Estimates, from a fitted model

For each compound: ML-estimated H_V [GPa]; ML-estimated melting point [K]; ML-estimated average volume per atom [Å³/atom]; ML-estimated room-temperature thermal conductivity [W/(m K)]; ML-estimated Debye temperature [K]
Rh23C6 (rhodium carbide) (Fm-3m, no. 225) | 4.0 1700 12.31 31 403